Surrogate-model predictions

compound  system  functional  remark  result
polar orthorhombic HfO2  complex of a Ca atom occupying a Hf site and a H atom at an interstitial site  estimated HSE06  shallow levels aren't counted  transition level below conduction band (+1/-1) 5.1 eV
4H-SiC  Sc_Si substitutional defect and Mo on the Si sublattice on neighbouring sites  estimated HSE06  -  binding energy (positive if they attract) (Mo_Si(+2) + Sc_Si(-1) → Mo_Si–Sc_Si(+1)) 1.08 eV